{"formula": "KZn2(SbO3)Cl2(0001) surface", "sg": "R32", "xc": "ML-DFT-r2SCAN", "IP [eV]": 5.56}
{"formula": "La2SbI3(001) surface", "sg": "C2/m", "xc": "ML-DFT-r2SCAN", "IP [eV]": 4.83}
{"formula": "Mg6Fe2O9", "sg": "R-3", "case": "(01-12) surface", "xc": "ML-DFT-r2SCAN", "IP [eV]": 4.74}
{"formula": "GeH2Se(010) surface", "sg": "Amm2", "xc": "ML-r²SCAN+rVV10", "IP [eV]": 5.52}
{"formula": "RbHg(OCN)3", "sg": "Pnma", "case": "(201) surface", "xc": "ML-DFT-r2SCAN", "IP [eV]": 6.45}
{"formula": "Ag2IrF6", "sg": "C2/m", "case": "(001) surface", "xc": "ML-DFT-r2SCAN", "IP [eV]": 6.61}
{"formula": "ordered InAs0.75P0.25(001) surface", "sg": "I-42m", "xc": "ML-DFT-r2SCAN", "IP [eV]": 5.01}
{"formula": "NdOF(210) surface", "sg": "Pnma", "xc": "ML-r²SCAN+rVV10", "remark": "4f levels left out", "IP [eV]": 5.99}
{"formula": "K2Sn2O3", "sg": "I213", "case": "(100) surface", "xc": "ML-r²SCAN+rVV10", "IP [eV]": 3.13}
{"formula": "BaWO4", "sg": "P2/c", "case": "(11-1) surface", "xc": "ML-DFT-r2SCAN", "IP [eV]": 6.93}
{"formula": "B2O3(001) surface", "sg": "Cmcm", "xc": "ML-DFT-r2SCAN", "IP [eV]": 7.73}
{"formula": "SeI3Cl(010) surface", "sg": "Pmn21", "xc": "ML-r²SCAN+rVV10", "IP [eV]": 6.40}
{"formula": "Ba2Nb2O7(110) surface", "sg": "Fd-3m", "xc": "ML-DFT-r2SCAN", "IP [eV]": 4.49}
{"formula": "Rb4Sr2Np2GeS9(10-1) surface", "sg": "P2/m", "xc": "ML-r²SCAN+rVV10", "IP [eV]": 3.34}
{"formula": "cuspidine-type Y4Si2O7N2(110) surface", "xc": "ML-r²SCAN+U", "IP [eV]": 4.98}
{"formula": "HfSn2O6(110) surface", "sg": "Pnnm", "xc": "ML-DFT-r2SCAN", "IP [eV]": 7.59}
{"formula": "Cs2NaInSb2", "sg": "Ibam", "case": "(010) surface", "xc": "ML-r²SCAN+rVV10", "IP [eV]": 2.03}
{"formula": "Ca5Lu2O8", "sg": "Immm", "case": "(031) surface", "xc": "ML-DFT-r2SCAN", "IP [eV]": 4.26}
{"formula": "Ge(SH)2S(100) surface", "sg": "Imm2", "xc": "ML-r²SCAN+rVV10", "IP [eV]": 6.14}
{"formula": "Sr(OH)Br(10-10) surface", "sg": "P63mc", "xc": "ML-r²SCAN+rVV10", "IP [eV]": 6.47}
{"formula": "Na2Se2O7(100) surface", "sg": "P-1", "xc": "ML-DFT-r2SCAN", "IP [eV]": 7.97}
{"formula": "ordered Hg0.5Mg0.5S(102) surface", "sg": "I-42d", "xc": "ML-DFT-r2SCAN", "IP [eV]": 6.29}
{"formula": "KPb2IO6(10-1) surface", "sg": "P21/c", "xc": "ML-DFT-r2SCAN", "IP [eV]": 5.33}
{"formula": "K2HgO2", "sg": "I4/mmm", "case": "(110) surface", "xc": "ML-DFT-r2SCAN", "IP [eV]": 4.31}